Machine-learning estimates, not calculations

With surrogate hybrid DFT (HSE06), we obtain for the Cu_i–F_i pair in 4H-SiC (P6_3mc) a binding energy (Cu_i[+1] + F_i[-1] ⇌ (Cu_i-F_i)[0], positive = bound) of 0.92 eV.
Calculations on the W_Zr–Ni_i pair in monoclinic ZrO2 with estimated hybrid DFT (HSE06) yield a binding energy (W_Zr[+1] + Ni_i[0] ⇌ (W_Zr-Ni_i)[+1], positive = bound) of 0.49 eV.
With estimated hybrid DFT (HSE06), we obtain for the F_O–N_i pair in θ-Al2O3 (C2/m) a binding energy (Fermi level in the middle of the gap, positive = bound) of 1.41 eV.
With ML-predicted hybrid DFT (HSE06), we obtain for Pd on Si's site next to interstitial Ni in diamond cubic Si (Fd-3m) a binding energy (Fermi level in the middle of the gap, positive = bound) of 0.5 eV.
Calculations on Ba on Ga's site next to Ta on Ga's site in wurtzite GaN (P63mc) with surrogate hybrid DFT (HSE06) yield a binding energy (Ba_Ga[-1] + Ta_Ga[+1] ⇌ (Ba_Ga-Ta_Ga)[0], positive = bound) of 0.71 eV.
With ML-predicted hybrid DFT (HSE06), we obtain for Y on Al's site next to Zn on Al's site in wurtzite AlN (P63mc) a binding energy (Y_Al[0] + Zn_Al[+1] ⇌ (Y_Al-Zn_Al)[+1], positive = bound) of 0.23 eV.
Calculations on the Br_O–V_Hf pair in monoclinic HfO2 with estimated hybrid DFT (HSE06) yield a binding energy (Br_O[+1] + V_Hf[0] ⇌ (Br_O-V_Hf)[+1], positive = bound) of 3.37 eV.
Calculations on the P_Si–Sr_Si pair in beta-Si3N4 with ML-predicted hybrid DFT (HSE06) yield a binding energy (P_Si[-1] + Sr_Si[-2] ⇌ (P_Si-Sr_Si)[-3], positive = bound) of -0.02 eV.